Machine-learning estimates for known or invented materials.

Q: What does ML-r2SCAN with HSE06 band edges give for the α-FeSi₂/AlN(0001̄) interface (remark: this method failed a lab check)?
A: The φBn is 1.00 eV.

Q: What does ML-r2SCAN+rVV10 give for K4Rb2Se3 (P2/c)?
A: The formation energy per atom is -1.27 eV atom⁻¹.

Q: What does ML-r2SCAN give for a neutral vacancy on the Th sublattice in Th₆IrAg (Pm3̄) (Th-rich conditions)?
A: The formation energy E_f is 1.89 eV.

Q: What does ML-HSE06 give for Ti₂O₄Cl (Cc)?
A: The ε_inf is 4.69.

Q: What does ML-r2SCAN+U give for Li₂Cr₃SbP₂O₁₃ (P2₁/m) (for T = 300 K)?
A: The lattice thermal conductivity without isotope scattering is 5.9 W/(m K).

Q: What does ML-r2SCAN+rVV10 give for a-As₁₇Sb₆₅S₁₈ (at.%) (remark: a learned potential made the glass)?
A: The mass density (ρ) is 5.53 g/cc.

Task: estimate the ML-r2SCAN result for a (100)-oriented surface of Pd₂SnO₆ (P4₂/mnm).
Answer: γ_surf 1.52 J m-2

Q: What does ML-r2SCAN give for TiNbRe2 (Fm-3m)?
A: The plasma frequency ωp is 6.88 eV.

Q: What does ML-r2SCAN give for Nb₂NiPt₄Ga₃ (P4̄m2)?
A: The plasma frequency ωp is 3.14 eV.

Task: estimate the ML-r2SCAN result for largely disordered Ni3Co on amorphous HfO2 (remark: a learned potential made the glass; this method failed a lab check).
Answer: eWF 4.43 eV

Q: What does ML-r2SCAN with HSE06 band edges give for an Ir interstitial in iron diselenide (FeSe₂) (Pnnm) (optimal growth conditions for forming the defect) (remark: further charges may be stable)?
A: The E_form (EF at midgap) is 4.30 eV.

Task: estimate the ML model of a dielectric-dependent hybrid+SOC result for the β-AlInₓGa₁₋ₓO₃ (x = 0.5)–β-AlₓIn₁₋ₓGaO₃ (x = 0.5) heterointerface, strained to β-Ga₂O₃ (010) (remark: this method failed a lab check).
Answer: valence band lineup (β-AlIn₀.₅Ga₀.₅O₃ measured from β-Al₀.₅In₀.₅GaO₃) -0.25 eV

Q: What does ML-HSE06+SOC give for the CdₓMg₁₋ₓTe (x = 0.75)–MgTe heterointerface, strained to Hg₀.₃₁₂₅Cd₀.₆₈₇₅Te (001) (remark: this method failed a lab check)?
A: The conduction band lineup (MgTe measured from Cd₀.₇₅Mg₀.₂₅Te) is 0.80 eV.

Q: What does ML-HSE06+SOC give for the Al₀.₉₃₇₅Ga₀.₀₆₂₅As₀.₈₁₂₅P₀.₁₈₇₅–InₓGa₁₋ₓAs (x = 0.125) heterointerface, strained to GaAs (001) (remark: this method failed a lab check)?
A: The conduction band lineup (In₀.₁₂₅Ga₀.₈₇₅As measured from Al₀.₉₃₇₅Ga₀.₀₆₂₅As₀.₈₁₂₅P₀.₁₈₇₅) is -0.19 eV.

Q: What does ML-r2SCAN give for P2SeS7 (Pa-3)?
A: The mh is 3.6 m_0.

Task: estimate the ML-r2SCAN+rVV10 result for Cs₂NpO₂Br₄ (C2/m).
Answer: me* 14.2 m_0